These notes report only estimates from a machine-learned model of what the named methods would give, not calculations or measurements. Some random noise has been added.

The binding energy E<sub>b</sub> (neutral pair from neutral constituents, > 0 is attractive) that ML-estimated HSE06 assigns to Pt on Ge's site next to interstitial Nb in zinc-blende SiGe (F-43m, an ordered alloy) is 1.7 eV.
The film-substrate work of separation (including relaxation, with the impurity remaining on the surface where it is more stable) for Pt(111) on B-ended ReB2(0001) (rhenium diboride structure) with 13.8 atoms/nm² of S between them (remark: not checked against measurements), according to ML-estimated r2SCAN, is 0.8 J m-2.
The interfacial work of separation (both surfaces relaxed, impurity retained by the one that binds it more strongly) for the interface between Fe(110) and NiGe(011) (MnP structure) containing 12.2 B atoms per square nanometre (remark: this method has passed no lab check, and failed one on pairs that react), according to ML-estimated r²SCAN+rVV10, is 2.6 J m-2.
In the case of a single SiV defect in diamond-cubic Ge (#227) after capturing one Pt atom in an interstitial position, the trap binding energy (last interstitial only, all species neutral, positive if trapped) from ML-estimated HSE06 is about 4.62 eV.
Property: interfacial work of separation; system: Hf(0001) on HfO2(111) (baddeleyite structure) with 8.2e14 atoms/cm² of B where the two meet (remark: not checked against measurements); ML-estimated r2SCAN value: 1.2 J m-2.
For the pairing energy (energy cost of separating the pair) for neutral defects for a vacancy of O next to interstitial Pd in monoclinic ZrO2 (P21/c), the ML-estimated HSE06 value is 3.0 eV.
With exchange and correlation described by ML-estimated HSE06, the complex binding energy (positive means attraction) for neutral defects for a missing O atom neighboring a substitutional H impurity at the O site in sinoite (disilicon dinitride oxide) is 0.86 eV.
With the ML-estimated HSE06 functional, the pair binding energy (neutral defects, isolated defects minus complex) for the N_Si–Cd_Ge center in zinc-blende GeSi (ordered arrangement of the alloy atoms) works out to 2.1 eV.
Applied to a layer of Cr(110) on a substrate of Zr-ended Zr2SnC(0001) (211 MAX structure) with S at a coverage of 0.81 ML sandwiched between them (remark: this method has passed no lab check, and failed one on pairs that react), ML-estimated r²SCAN+rVV10 gives the relaxed interfacial work of separation as 3.02 J m-2.
System: a Sr_Ge-S_Ge pair in diamond-cubic germanium; functional: ML-estimated HSE06; association energy (energy cost of separating the pair) for neutral pair from neutral constituents: 2.8 eV.
For an extra vanadium atom between lattice sites at the Si(001) face beneath a layer of VIr (remark: an idealized interface), the segregation energy per atom (most stable interface position minus a position inside the semiconductor) expected from ML-estimated r2SCAN is -1.9 eV.
[ML-estimated r2SCAN] The solute segregation energy (energy with the dopant at its preferred interface site less that with it in the semiconductor) for the H_i defect sitting between the Ni2Ge film and the Ge(110) surface (remark: an idealized interface) is -1.2 eV.
